Rough figures, taken from calculations and perturbed at random.

Turning to InP/In0.5Al0.1875Ga0.3125As on InP(001), the approximate HSE06+SOC electron barrier from the first layer into the second amounts to about -0.06 eV.
The approximate r²SCAN prediction for the transition level above valence band (0/-1) of As at a substitutional site adjacent to interstitial Si (As$_{Si}$–Si$_{i}$) in Si (remark: As_Si–Si_i(0) has rearranged away from the named sites; As_Si–Si_i(-1) has rearranged away from the named sites) is about 0.47 eV.
The approximate HSE06 functional places the migration barrier (in all three dimensions) for Fe migration by the interstitial mechanism in In2O3 (Ia-3, bixbyite, charge +2, unpaired electrons: 4) at about 0.60 eV.
The approximate r²SCAN number for the migration barrier (in all three dimensions) of diffusion of interstitial Br in ordered zinc-blende Si$_{0.5}$Ge$_{0.5}$ (F$\bar{4}$3m, cubic, q=+1) (remark: At the highest saddle the closed shell isn't the lowest electronic state) is 1.1 eV.
Here the segregation energy (from the interior of Si) for interstitial Cu at the Si$_{0.5}$Ge$_{0.5}$/Si(111) interface (sheet concentration of 0.65×10¹⁴ atoms/cm²) (remark: another sort of site lies lower; the alloy is an ordered stand-in) is given by approximate r²SCAN as about -0.01 eV.
Here the hole barrier from the lower sheet into the upper for a MoSe$_{2}$/BiTeBr van der Waals heterostructure (remark: this method failed a lab check: barrier for holes) is given by approximate r2SCAN+rVV10 with HSE06 band edges as about -1.4 eV.
With the approximate HSE06 functional, the segregation energy (from the interior of Si0.5Ge0.5) for Ga in place of Ge or Si at the interface of Si0.5Ge0.5 on Si(111) (1.95×10¹⁴ per cm²) (remark: the alloy is an ordered stand-in) works out to about -0.02 eV.
Approximate HSE06 puts the top of the highest hop in which the guest moves for V$_{O}$-mediated F$_{O}$ diffusion in α-quartz GeO$_{2}$ (P3$_{1}$21, trigonal, q=+3) (remark: The guest and the vacancy have formal charges of one sign, so they may repel, and be kept together only by the definition; In r2SCAN a form with the empty site further from the guest, or the host further rearranged, lies up to 0.2 eV below the lowest compact form) at 2.53 eV.
Within approximate HSE06, the migration barrier (along [0 0 1]) for Mo migration by the interstitial mechanism in Al2O3 (R-3c, corundum, charge +2, unpaired electrons: 2) (remark: 1 of the search's elastic bands or relaxations gave no result, which could hide a lower path) comes to about 3.18 eV.
System: a Mg$_{0.0625}$Zn$_{0.9375}$O/Mg$_{0.375}$Zn$_{0.625}$O heterostructure on a (0001) Mg$_{0.3125}$Zn$_{0.6875}$O substrate; functional: approximate HSE06+SOC; electron barrier from the first layer into the second: 0.34 eV.
